# Values estimated by a neural network for real and hypothetical materials

the Ba₀.₅Ca₀.₅ZrO₃–BaZrO₃ heterointerface, (001) orientation, at the in-plane lattice constant of SrZr₀.₇₅Sn₀.₂₅O₃ was studied in an ML model of a dielectric-dependent hybrid + spin-orbit coupling (remark: this method failed a lab check), where its valence-band edge of Ba₀.₅Ca₀.₅ZrO₃ above that of BaZrO₃ equals -0.11 eV.
The (011) face of Ba₃CaMg intermetallic [Cmcm] was studied in ML-DFT (r2SCAN), where its work function φ equals 2.46 eV.
Within ML-DFT (r2SCAN), the (102) face of MnFe₅ intermetallic [P4/mmm] is found to have a surface energy σ of 2.35 J/m^2.
the WIr–AlGaN₂(0001) interface was studied in ML-r2SCAN with HSE06 band edges (remark: this method failed a lab check), where its Ec − EF at the interface equals 2.12 eV.
Within ML-r2SCAN+rVV10, the (101) face of Ir₂Te₅ (iridium telluride) [P1] is found to have a work function φ of 4.82 eV.
Within ML-r2SCAN with HSE06 band edges, the Cu₂As–Si(001) interface (remark: this method failed a lab check) is found to have an Ec − EF at the interface of 0.44 eV.
Within ML-r2SCAN+U, CaAl₂S₄ (calcium aluminum sulfide) [Immm] (at a temperature of 300 K) is found to have a monoisotopic lattice thermal conductivity of 4.9 W m⁻¹ K⁻¹.
The (10-10) face of RbLaMgCl₆ (rubidium lanthanum magnesium chloride) [P-31c] (from the bulk band edges) was studied in ML-r2SCAN+rVV10, where its valence band maximum below the vacuum level equals 7.71 eV.
CaCl3 [P63/m] was studied in ML-r2SCAN+rVV10 and HSE06, where its high-frequency relative permittivity equals 3.26.
Ca₂RhSi₈ (calcium rhodium silicide) [P-3m1] was studied in ML-DFT (r2SCAN), where its unscreened plasma frequency equals 3.54 eV.
Within ML-DFT (r2SCAN), a-SiO₂/a-HfO₂ (Cs oxide layer, 3.6×10¹⁴ cations cm⁻²) (remark: a learned potential made the glass; this method failed a lab check; the HfO2 is largely crystalline) is found to have a change in threshold voltage of -2.185 V.
Within ML-DFT (r2SCAN), Cu₄Ni₂Ag₂S₇ (copper nickel silver sulfide) [P2₁2₁2] (remark: without LO-TO splitting) is found to have an ω_max(Γ) of 381 cm⁻¹.
Within ML-r2SCAN+rVV10 with HSE06 band edges, Pm on Mg's site in MgZnSe2 [I-42d] (remark: further charges may be stable; 4f levels left out) is found to have a trap level Et − Ev (−/0) of 3.07 eV.
Within ML-r2SCAN+rVV10, a-Si₀.₅₂B₀.₃Hf₀.₁₂Ca₀.₀₆OxNy (N/(N+O) = 0.58) (remark: a learned potential made the glass) is found to have an energy of formation ΔEf of -1.84 eV per atom.
Within ML-DFT (r2SCAN), C₄CaO₁₂Sr₃ [R32] is found to have a static dielectric constant of 8.8.
A Li_Ba center in Li₂BaSi (lithium barium silicide) [P-43m] (optimal growth conditions for forming the defect) was studied in ML-r2SCAN with HSE06 band edges (remark: further charges may be stable), where its energy of defect formation with the Fermi level at the gap centre equals 0.76 eV.
Within ML-r2SCAN with HSE06's shift, a-As₂₇Se₄₅Te₂₈ (remark: a learned potential made the glass; this method failed a lab check) is found to have an estimated optical band gap Eg from the Tauc plot of 1.04 eV.
Within ML-r2SCAN+rVV10, Ba6Ga2TeO12 [Fmmm] is found to have an effective mass of a hole (m*h) of 2.47 m_e.
B₂HgS₂ [P-3m1] was studied in ML-r2SCAN+rVV10, where its unscreened plasma frequency equals 3.01 eV.
cubic ScF₃(100) with an orthorhombic SrRuO₃(010) overlayer was studied in ML-r2SCAN+rVV10 with HSE06 band edges (remark: this method failed a lab check), where its Ec − EF at the interface equals 3.12 eV.
SrCa₂Fe₃N₅ (strontium calcium iron nitride) [P-1] was studied in ML-DFT (r2SCAN), where its incompressibility equals 108 GPa.
F₁₂GaGe₂MgSr [P2₁/c] was studied in ML-r2SCAN+rVV10, where its shear modulus μ equals 22.3 GPa.
BaCa₇In₅Si₃ (barium calcium indium silicide) [Cmcm] was studied in ML-DFT (r2SCAN), where its intrinsic resistivity at 300 K equals 92 μΩ cm.
Within ML-RPBE, the (113) surface of YHf4Rh5 [P4/mmm] is found to have a hydrogen adsorption energy calculated with the RPBE functional of -0.62 eV.
SrCa₃S₄ (strontium calcium sulfide) [P6₃/mmc] was studied in ML-r2SCAN+rVV10 (remark: without LO-TO splitting), where its ω_max(Γ) equals 330 cm⁻¹.
a-SiO₂-MgO-Sc₂O₃ (31.6 mol% MgO and 13 mol% Sc₂O₃, balance SiO₂) was studied in ML-DFT (r2SCAN) (remark: a learned potential made the glass), where its per-atom formation energy equals -3.10 eV per atom.
a Rh(111) contact to single-layer WSe₂ was studied in ML-r2SCAN+rVV10 with HSE06 band edges (remark: this method failed a lab check), where its Ec − EF at the interface equals 0.98 eV.
largely disordered Sr on an Al₂O₃ substrate was studied in ML-DFT (r2SCAN) (remark: a learned potential made the glass; this method failed a lab check), where its effective metal work function equals 3.17 eV.
C₁₂H₈CuN₁₀ [P2₁/c] was studied in ML-r2SCAN+rVV10, where its electron effective mass m* equals 23.5 m_e.
Within ML-DFT (r2SCAN), paired Bi-on-Zr and Zr-on-Bi antisites in Zr₃Bi intermetallic [Pm-3n] (charge: 0) is found to have a close anti-site pair energy of 1.44 eV.
Within ML-HSE06 + spin-orbit coupling, the InP₀.₉₃₇₅Sb₀.₀₆₂₅–MgS₀.₅Se₀.₃₇₅Te₀.₁₂₅ heterointerface, (001) orientation, at the in-plane lattice constant of InP (remark: this method failed a lab check) is found to have a valence-band edge of InP₀.₉₃₇₅Sb₀.₀₆₂₅ above that of MgS₀.₅Se₀.₃₇₅Te₀.₁₂₅ of 1.16 eV.
AlIS₄Sb₂(20-3) [C2/m] was studied in an ML model of the study of adsorption in HSE06 (starting from r2SCAN+rVV10's structures), where its oxygen adsorption energy calculated with the HSE06 hybrid functional equals 1.69 eV.